Estimates for ideal, clean interfaces

Q: What does ML-predicted r²SCAN+rVV10 give for cubic TaN(100) on a 1T'-MoTe$_2$(001) substrate?
A: The work of separation is 1.29 J/m².

Task: estimate the ML-predicted r²SCAN+rVV10 result for pyrochlore Bi$_2$Ru$_2$O$_7$(100) on a cubic HfN(100) substrate.
Answer: work of separation 2.87 J/m²

Task: estimate the ML-predicted r²SCAN+rVV10 result for P63/mmc Ru(10-11) on P6/mmm NbAu2(10-10).
Answer: work of separation 5.45 J/m²

Q: What does ML-predicted r²SCAN+rVV10 give for tetragonal HfH$_2$(101) on a hexagonal Hf(10$\bar{1}$0) substrate?
A: The work of separation is 2.88 J/m².